Crystal  Symmetry  Case  Theory  Remark  Result
Fm-3m RbCl(110) on P2/c GdTaO4(001)  -  -  ML-r2SCAN+rVV10 with HSE06 band edges  4f levels left out  VBO (film − the substrate) 0.06 eV
AlSb/In0.25Al0.75Sb heterostructure, coherently strained to (001)-oriented InP  -  -  ML-HSE06+SOC  this method failed a lab check  CBO (second layer − the first layer) -0.05 eV
Li4Be3Cd3Se8  #1  neutral vacant Se site, Se-rich chemical potentials  ML-r2SCANh  -  E_form 3.11 eV
amorphous Ta24.3La3.7Sr2.8O69.2  -  -  ML-r2SCAN+rVV10  a learned potential made the glass  mass density (ρ) 7.31 g/cm^3
Mg7InGa5  #44  -  ML-DFT-r2SCAN  -  shear modulus 17.4 GPa
LuMn5Cr2CuPd3Pt4  #65  -  ML-DFT-PBEsol  -  bulk resistivity at room temperature 24.9 μΩ cm
Pr3OsO7  Cmcm  (001) surface, from the bulk band edges  ML-DFT-HSE06  4f levels left out  VBM depth below vacuum 5.57 eV
crystalline TaC on an amorphous HfSiO4 substrate  -  -  ML-DFT-r2SCAN  a learned potential made the glass  unrelaxed W_ad 1.28 J m-2